Estimated by a model fitted to DFT

crystal & space group & system & theory & migration barrier [eV] \\
\hline
3C-SiC & - & Mg interstitial migration, doubly positive & estimated DFT-r2SCAN & 2.54 \\
ZrO2 & P21/c & Zn migration by the interstitial mechanism, monoclinic, charge +2 & surrogate DFT-r2SCAN & 2.15 \\